These calculated values have been blurred a little, so none is exact.

For Clᵢ diffusion in zircon-type ZrSiO₄ (I4₁/amd, #141, charge state -1) (remark: In r2SCAN a form with the displaced host atom further from the guest, or the host further rearranged, lies up to 0.5 eV below the lowest compact form), the approximate HSE migration barrier along [0 0 1] is about 0.4 eV.
Note on Taᵢ diffusion in zinc-blende BAs (F4̄3m, #216, charge state +1): migration barrier for 3D percolation with approximate r²SCAN is 3.0 eV.
The impurity segregation energy from the bulk for interstitial Ga in the amorphous film of an a-Ti₀.₅₀Si₀.₅₀/Si contact (site 1, 2 Ti and 6 Si neighbors, wide sample 3), according to approximate HSE06 + spin-orbit coupling, is -0.52 eV.
The value we adopt for the approximate r²SCAN migration barrier for 3D percolation of Naᵢ diffusion in bixbyite Sc₂O₃ (Ia3̄, #206, charge state +1) is 1.8 eV.
